crystal	symmetry	method	DOS at the Fermi level [per eV per atom]
Sc₂Co₅SiB₂	P4/mbm	ML-r2SCAN	0.224